Surrogate-model predictions for possibly hypothetical materials (not calculations)

Crystal & Space group & System & Functional & Remark & Energy of defect formation with the Fermi level at the gap centre [eV] \\
\hline
Ca$_{3}$(NbO$_{4}$)$_{2}$ & P2$_{1}$/c & Li substitutional on Ca (LiCa), Δμ at the growth limit of lowest defect ΔH$_{f}$ & ML-r2SCAN with HSE06 band edges & further charges may be stable & 0.51 \\